Estimated by a model fitted to DFT

estimated r2SCAN+rVV10 run on orthorhombic ZrPtGe(101) deposited on orthorhombic SrSn(001) finished: interface separation energy = 1.71 J/m^2
estimated r2SCAN+rVV10 run on monoclinic Al2Ge2O7(11-1) deposited on rhombohedral B(01-12) finished: interface separation energy = 2.43 J/m^2
estimated r2SCAN+rVV10 run on cubic Ag(111) deposited on cubic LaMg(110) finished: interface separation energy = 2.02 J/m^2
estimated r2SCAN+rVV10 run on monoclinic MoO2(010) deposited on hexagonal NbSi2(0001) finished: interface separation energy = 2.15 J/m^2
estimated r2SCAN+rVV10 run on Pm-3m NdZn(100) on I4/mcm Nb5Si3(100) finished: interface separation energy = 3.18 J/m^2
estimated r2SCAN+rVV10 run on P6/mmm YCu5(10-10) on Pmmn Cu3Al(021) finished: interface separation energy = 2.93 J/m^2
estimated r2SCAN+rVV10 run on hexagonal WSe2(0001) deposited on orthorhombic InS(010) finished: interface separation energy = 0.25 J/m^2
estimated r2SCAN+rVV10 run on hexagonal Pt2Si3(0001) deposited on hexagonal Er(0001) finished: interface separation energy = 3.67 J/m^2
estimated r2SCAN+rVV10 run on cubic YSb(100) deposited on hexagonal SrCuAs(0001) (remark: this method failed a lab check: work of separation) finished: interface separation energy = 0.61 J/m^2
estimated r2SCAN+rVV10 run on tetragonal ZrH2(101) deposited on hexagonal AlB2(10-11) finished: interface separation energy = 2.6 J/m^2
estimated r2SCAN+rVV10 run on tetragonal Nb5Ge3(110) deposited on hexagonal WC(11-20) finished: interface separation energy = 4.85 J/m^2
estimated r2SCAN+rVV10 run on orthorhombic FeB(001) deposited on tetragonal Pt2Si(112) finished: interface separation energy = 2.83 J/m^2
estimated r2SCAN+rVV10 run on I4/mmm NbGa3(112) on P4/nmm PrOI(001) (remark: this method failed a lab check: work of separation) finished: interface separation energy = 0.31 J/m^2
estimated r2SCAN+rVV10 run on orthorhombic SrNbO3(100) deposited on tetragonal TiH2(101) finished: interface separation energy = 1.59 J/m^2
estimated r2SCAN+rVV10 run on Ag(001) in contact with baddeleyite-type HfO2(001) (remark: this method failed a lab check: a work of adhesion's change between two substrates) finished: work of interfacial separation per unit area = 0.83 J/m^2
estimated r2SCAN+rVV10 run on cubic Li(110) deposited on cubic Dy2O3(110) (remark: this method failed a lab check: work of separation) finished: interface separation energy = 1.46 J/m^2